# Approximate values from a learned model for materials that may not exist (not calculations)

ML-r²SCAN predicts that TlGeAl2S4 in Pmn21 has a bulk modulus of 30 GPa.